# Approximate values from a learned model for materials that may not exist (not calculations)

formula & theory & remark & result \\
\hline
InAs0.9375P0.0625/InAs0.8125P0.1875 heterostructure on InAs(001) & ML-HSE06 with spin–orbit coupling & this method failed a lab check & valence band lineup (InAs0.9375P0.0625 measured from InAs0.8125P0.1875) 0.04 eV \\
GaAs0.1875P0.8125/Al0.625Ga0.375As0.0625P0.9375 heterostructure on GaP(001) & ML-HSE06 with spin–orbit coupling & this method failed a lab check & valence band lineup (GaAs0.1875P0.8125 measured from Al0.625Ga0.375As0.0625P0.9375) 0.47 eV \\
Cd0.5Mg0.5Te/CdTe heterostructure on CdTe(001) & ML-HSE06 with spin–orbit coupling & this method failed a lab check & valence band lineup (Cd0.5Mg0.5Te measured from CdTe) -0.32 eV \\
Al0.5Ga0.5N/In0.1875Ga0.8125N heterostructure on ZnO(0001) & ML-HSE06 with spin–orbit coupling & this method failed a lab check & valence band lineup (Al0.5Ga0.5N measured from In0.1875Ga0.8125N) -0.41 eV \\
Zn0.375Cd0.625Se/Al0.75Ga0.25P heterostructure on GaAs0.1875P0.8125(001) & ML-HSE06 with spin–orbit coupling & this method failed a lab check & valence band lineup (Zn0.375Cd0.625Se measured from Al0.75Ga0.25P) 0.28 eV \\
Si0.125Ge0.875/Zn0.25Cd0.625Mg0.125S heterostructure on GaAs(001) & ML-HSE06 with spin–orbit coupling & this method failed a lab check & valence band lineup (Si0.125Ge0.875 measured from Zn0.25Cd0.625Mg0.125S) 2.03 eV \\
In0.25Ga0.75As0.75Sb0.25/Zn0.5625Cd0.1875Mg0.25Se heterostructure on InP(001) & ML-HSE06 with spin–orbit coupling & this method failed a lab check & valence band lineup (In0.25Ga0.75As0.75Sb0.25 measured from Zn0.5625Cd0.1875Mg0.25Se) 1.32 eV \\
GaAs0.875P0.125/Al0.6875Ga0.3125As0.625Sb0.375 on GaAs(001) & ML-HSE06 with spin–orbit coupling & this method failed a lab check & valence band lineup (GaAs0.875P0.125 measured from Al0.6875Ga0.3125As0.625Sb0.375) -0.30 eV \\
InAs0.4375P0.5625/In0.3125Al0.6875As on In0.375Al0.625As(001) & ML-HSE06 with spin–orbit coupling & this method failed a lab check & valence band lineup (InAs0.4375P0.5625 measured from In0.3125Al0.6875As) 0.22 eV \\
Al0.1875Ga0.8125Sb/GaAs0.75Sb0.25 heterostructure on GaSb(001) & ML-HSE06 with spin–orbit coupling & this method failed a lab check & valence band lineup (Al0.1875Ga0.8125Sb measured from GaAs0.75Sb0.25) 0.03 eV \\
In0.5Al0.5As0.5625Sb0.4375/Cd0.8125Mg0.1875S0.9375Se0.0625 on GaSb(110) & ML-HSE06 with spin–orbit coupling & this method failed a lab check & valence band lineup (In0.5Al0.5As0.5625Sb0.4375 measured from Cd0.8125Mg0.1875S0.9375Se0.0625) 1.50 eV \\
In0.5Al0.0625Ga0.4375As/In0.5Al0.5As0.4375Sb0.5625 on InP(001) & ML-HSE06 with spin–orbit coupling & this method failed a lab check & valence band lineup (In0.5Al0.0625Ga0.4375As measured from In0.5Al0.5As0.4375Sb0.5625) -0.45 eV \\
In0.1875Ga0.8125As0.3125Sb0.6875/In0.4375Ga0.5625As heterostructure on Al0.1875Ga0.8125Sb(001) & ML-HSE06 with spin–orbit coupling & this method failed a lab check & valence band lineup (In0.1875Ga0.8125As0.3125Sb0.6875 measured from In0.4375Ga0.5625As) 0.27 eV \\
Si0.9375Sn0.0625/Cd0.625Zn0.375S heterostructure on Ge(001) & ML-HSE06 with spin–orbit coupling & this method failed a lab check & valence band lineup (Si0.9375Sn0.0625 measured from Cd0.625Zn0.375S) 1.42 eV \\
Al0.4375Ga0.5625As/InP heterostructure on In0.25Ga0.75P(001) & ML-HSE06 with spin–orbit coupling & this method failed a lab check & valence band lineup (Al0.4375Ga0.5625As measured from InP) 0.06 eV \\
AlAs0.5625P0.4375/AlAs0.5P0.5 heterostructure on GaAs(110) & ML-HSE06 with spin–orbit coupling & this method failed a lab check & valence band lineup (AlAs0.5625P0.4375 measured from AlAs0.5P0.5) 0.03 eV \\